Machine-learning estimates for known or invented materials

ML-r2SCAN+U and HSE06 run on V4Ti4ZrO13 (space group Pnma, #62) finished: total infrared intensity = 23923 km/mol
ML-r2SCAN+rVV10 and r2SCAN run on ZrOS (space group P4/nmm, #129) finished: total infrared intensity = 2918 km/mol